Properties predicted by machine learning (not calculations).

We ran ML-DD-RSH-CAM with spin-orbit coupling on Sr2MnHfSe5 in Cmc2_1 and found that its estimated bandgap energy is 1.87 eV.
We ran ML-r²SCAN+rVV10 on amorphous Si74Ti26 oxynitride with 5% N (remark: a learned potential made the glass) and found that its energy of formation is -2.92 eV per atom.
When Pt3Sn(111) on PbWO4(001) (scheelite structure) is calculated with ML-r²SCAN+rVV10 with HSE06 band edges, the electron injection barrier is 1.82 eV.
When BAs(111)A (F-43m) covered by Ir4Si5(001) (P2_1/m), fit 3 is calculated with ML-r²SCAN+rVV10 with HSE06 band edges (remark: this method failed a lab check), the electron injection barrier is 1.38 eV.
We ran ML-r²SCAN with HSE06 band edges on promethium incorporated on the zinc sublattice in Zn2SiSe4 in Pnma (under the most favorable growth conditions for the defect) (remark: further charges may be stable) and found that its E_form (E_F at midgap) is 1.67 eV.
We ran ML-r²SCAN on the (101) surface plane of Ba2BiO in I4/mcm and found that its work function Φ is 2.64 eV.
When Al2O3-ZrO2-Ta2O5 glass (31.9 mol% Al2O3 and 16.3 mol% Ta2O5, balance ZrO2) is calculated with ML-r²SCAN (remark: a learned potential made the glass), the ε(0) is 16.0.
When Mn5Fe2Mo2O14 in P-1 is calculated with ML-r²SCAN+U (remark: without LO-TO splitting), the top zone-centre optical mode is 812 cm⁻¹.
We ran ML-r²SCAN+rVV10 on Ir(001) deposited on NiSi2(111) (remark: this method failed a lab check) and found that its work of separation is 4.73 J/m².
We ran ML-r²SCAN+rVV10 on S60Te22Ta18 glass (remark: a learned potential made the glass) and found that its energy of formation is -0.47 eV per atom.
We ran ML-r²SCAN on Na3RhCl6 in P-31c and found that its estimated bandgap energy is 2.27 eV.
We ran ML-r²SCAN on the (116) surface plane of Ti4CrTe2 in I4/mcm and found that its work function Φ is 3.91 eV.
When SrRh2Sb4 in I4/mmm is calculated with ML-r²SCAN, the ΔH_f is -0.56 eV per atom.
We ran ML-r²SCAN+rVV10 on C12H16N2O4 in P-1 and found that its hole effective mass m_h* is 7.4 mₑ.
When BaLaZnNbO6 in P1 is calculated with ML-r²SCAN, the hole effective mass m_h* is 1.99 mₑ.
When tantalum on the dysprosium site in M-DyTaO4 is calculated with ML-r²SCAN with HSE06 band edges (remark: further charges may be stable; 4f levels left out), the (1+/0) level relative to the valence band maximum is 4.92 eV.
When a Zr3Cu4Si2 contact on AlGaN2(10-10) is calculated with ML-r²SCAN with HSE06 band edges (remark: this method failed a lab check), the electron injection barrier is 1.60 eV.
When Ta2Co7Cu10Pd2Pt3 in P1 is calculated with ML-r²SCAN+rVV10, the estimated bandgap energy is 0.00 eV.
We ran ML-r²SCAN on the (010) surface plane of Ba3Ta2Al2P3RhO18 in P-1 and found that its IP is 3.70 eV.
We ran ML-r²SCAN+rVV10 with HSE06 band edges on monolayer HfS2 on Sn(100) (remark: this method failed a lab check) and found that its electron injection barrier is 0.28 eV.
We ran ML-r²SCAN on Be-doped Co at 850 K and found that its free energy of solute segregation to grain boundaries is -0.31 eV.
We ran ML-r²SCAN+rVV10 on Sr3Nb5O15 in P6_3/m and found that its estimated bandgap energy is 0.00 eV.
We ran ML-r²SCAN on PrGd2O3F3 in C2/c and found that its static dielectric constant κ is 14.3.
When amorphous As93Al7 oxynitride with 5% N is calculated with ML-HSE06 (remark: a learned potential made the glass), the estimated band gap including tail states is 4.04 eV.